| Formula | Symmetry | System | Method | Remark | Result |
|---|---|---|---|---|---|
| a-HfSiO4/TaMg interface | - | - | ML-r²SCAN | a learned potential made the glass; this method failed a lab check | effective work function (EWF) 3.7 eV |
| Si3Ta on amorphous SiO2 | - | - | ML-r²SCAN | a learned potential made the glass; this method failed a lab check | effective work function (EWF) 4.3 eV |
| gallium neodymium oxide (GaNdO3) | Pnma | (121) face | ML-r²SCAN | 4f levels left out | valence band maximum below the vacuum level 6.6 eV |
| ML BiOI contacted by Ti2CCl2 | - | - | ML-r2SCAN+rVV10 with HSE06 band edges | this method failed a lab check | n-type Schottky barrier 0.0 eV |
| CIF3 | P-62m | - | ML-HSE | - | estimated band-gap energy 4.3 eV |
| InGaAs2 channel with an a-Lu0.6Si0.4O1.7 dielectric | - | - | ML-r2SCAN with hybrid band edges | a learned potential made the glass; this method failed a lab check | conduction-edge offset (insulator relative to the semiconductor) 3.4 eV |
| InSb0.125As0.875/Ga0.875Al0.125Sb heterostructure on a (001) GaSb substrate | - | - | ML-HSE06+SOC | this method failed a lab check | E_c(second layer) - E_c(first layer) 1.0 eV |
| Lu3Ga on amorphous Al2O3 with 2 O/nm² between them | - | - | ML-r²SCAN | a learned potential made the glass | work per unit area to separate the interface without relaxation 3.9 J m⁻² |
| amorphous Hf72La14Al14 oxide | - | - | ML-r²SCAN | a learned potential made the glass | static relative permittivity ε_r 19 |
| ML ZrNCl contacted by Nb2CS2 | - | - | ML-r2SCAN+rVV10 with HSE06 band edges | this method failed a lab check | n-type Schottky barrier 1.1 eV |
| Cs3Rb4CaMo2Br15 | P312 | - | ML-HSE | - | estimated band-gap energy 3.5 eV |
| ordered Ba0.5Ca0.5Te | P-3c1 | (0001) face | ML-r2SCAN+rVV10 | - | valence band maximum below the vacuum level 4.1 eV |